The (112) surface of Sr2Au4GaGe3 (P-4m2) was studied in ML-DFT (r2SCAN), where its direction-averaged surface stress (tensile positive) equals 0.94 N/m.

Within ML-DFT (r2SCAN), a (010) slab of Ga₅Pd₃Ca₂ (Ibam) is found to have a direction-averaged surface stress (tensile positive) of 0.76 N/m.

Within ML-DFT (r2SCAN), a (010) slab of LaSbS₃ (Pna2₁) is found to have a direction-averaged surface stress (tensile positive) of 0.35 N/m.

Within ML-DFT (r2SCAN), a (010) slab of triclinic CaSi₂O₅ is found to have a direction-averaged surface stress (tensile positive) of 0.39 N/m.